Formula & System & Functional & Remark & Result \\
\hline
anti-bixbyite Mg3P2 & silicon replacing phosphorus (SiP) & an ML model of the study of a defect (r2SCAN+rVV10, against HSE06's band edges) & further charges may be stable & ΔHf of the defect at EF = E_VBM + Eg/2 in its most favorable growth limit 1.49 eV \\
Pt3In on top of AlN(10-10) & - & ML-DFT (r2SCAN) & - & energy per unit interface area 1.95 J m⁻² \\
Co(0001)–polar orthorhombic hafnia-type HfO2(110) interface & - & ML-r2SCAN+rVV10 with HSE06 band edges & - & barrier height ΦBn 2.76 eV \\
Cu(111)–LiNbO3(11−20) interface & - & ML-r2SCAN+rVV10 & this method failed a lab check & work of separation W_sep 0.87 J m⁻² \\